The following values are all machine-learning estimates of the named functional's results, rather than calculations or measurements. Some random noise has been added.

For a system consisting of interstitial Pd at the interface that Si(111) forms with Y2In (remark: an idealized interface), the ML-predicted r2SCAN bulk-to-interface transfer energy (dopant energy at the best interface site minus that in the semiconductor) is about -2.4 eV.
The segregation energy (energy change on moving the dopant from inside the semiconductor to its most stable interface site) that ML-predicted r2SCAN assigns to the amorphous Lu0.8Ti0.2O1.6/Si(001) interface with a single Na interstitial (remark: an idealized interface; a learned potential made the glass) is -2.5 eV.
With exchange and correlation described by ML-predicted r2SCAN, the dopant segregation energy (best interface site relative to the semiconductor interior, negative if the interface is preferred) for one N atom in place of a host Si atom sitting between the W film and the Si(001) surface (remark: an idealized interface) is -1.5 eV.
The predicted dopant segregation energy for substitutional Mg placed at the K-on-SiGe(110) interface (remark: an idealized interface), using ML-predicted r2SCAN, is about -1.73 eV.
Applied to a substitutional Zn atom where HfSi meets SiGe(001) (remark: an idealized interface), ML-predicted r2SCAN gives the segregation energy per atom (most stable interface position minus a position inside the semiconductor) as -1.3 eV.
The short answer is that the ML-predicted r2SCAN segregation energy (negative when the best interface site is more stable than a site inside the semiconductor) for a single S atom replacing Si located at the SiGe(110)/W boundary (remark: an idealized interface) is about -2.2 eV.
When the Gd5Si3 (relaxed from COD 1533596)/Si(111) interface with one Sb atom in place of a host Si atom (remark: an idealized interface) is treated with ML-predicted r2SCAN, the bulk-to-interface transfer energy (dopant energy at the best interface site minus that in the semiconductor) is -2.00 eV.
With the ML-predicted r2SCAN functional, the interface segregation energy for the Au2Ga/Si(110) interface with interstitial W (remark: an idealized interface) works out to about -1.6 eV.
For the B interstitial at the interface of Si(110) with an overlayer of Pd2Ga (relaxed from COD 8102983) (remark: an idealized interface), the ML-predicted r2SCAN segregation energy (final minus initial energy as the dopant leaves the semiconductor interior for the best interface site) is -2.5 eV.
Applied to an interface between GdSi2 and Ge(111) containing the Zr interstitial (remark: an idealized interface), ML-predicted r2SCAN gives the best-site segregation energy as about -2.72 eV.
Checked the ML-predicted r2SCAN interface segregation energy (referenced to the dopant inside the semiconductor, negative if the best interface site attracts it) for the H interstitial located at the Si(001)/TiB (relaxed from COD 9008946) boundary (remark: an idealized interface) and got -1.3 eV.
In the case of Hf at an interstitial site at the interface of Si(001) with an overlayer of amorphous SnO2 (remark: an idealized interface; a learned potential made the glass), the best-site segregation energy from ML-predicted r2SCAN is -6.28 eV.
Property: interfacial dopant segregation energy; system: substitutional Be on the Ge site at the Ge(001) face beneath a layer of PdGe (remark: an idealized interface); ML-predicted r2SCAN value: -1.1 eV.
